{"formula": "Mo4 Pa1 S11 V9", "sg": "#156", "case": "(01-12) face", "xc": "an ML model of the study of adsorption in HSE06 (starting from r²SCAN's structures)", "HSE06-calculated hydrogen adsorption energy ΔE_H [eV]": -0.81}
{"formula": "BeTe(110) on a BaZrO3(100) substrate", "xc": "ML-r²SCAN+rVV10 with HSE06 band edges", "valence band offset of BeTe with respect to BaZrO3 [eV]": 2.13}